compound & space group & system & method & remark & result \\
\hline
R3m BaTiO3(11-20) on P42/nmc ZrO2(100), fit 2 & - & - & ML-r²SCAN+rVV10 & this method failed a lab check & work of separation 1.7 J/m² \\
HfSnSi$_{2}$O$_{7}$ & C2, monoclinic & point defect Mo$_{Hf}$, under the most favorable growth conditions for the defect & ML-r²SCAN with HSE06 band edges & further charges may be stable & formation energy with Fermi level in mid gap 0.7 eV \\